Estimates, from a fitted model

Columns: ML-estimated thermal conductivity [W/(m K)]; ML-estimated Debye temperature θ_D [kelvin]; ML-estimated heat of formation [eV/atom]; ML-estimated bulk modulus B [GPa]; ML-estimated linear thermal expansion coefficient [10⁻⁶/K]
P2S5 = 3.58 210 -0.24 10.4 20
KPS2 = 1.75 200 -0.79 14.6 32
WSe₂S₇ = 2.05 174 -0.23 14.6 24
LaScGeO₅ = 3.04 448 -3.24 123 7.1
Zr₃B₂N₆ = 10.7 562 -1.48 191 6.1
As₂PdS₆ = 7.5 225 -0.18 22.9 16
Cs₆NaHg₆Pd₃Cl₂₅ = 0.444 133 -1.32 16.1 32
BaSn₀.₀₈Ca₀.₉₂AlF₇ = 1.64 365 -4.05 60 18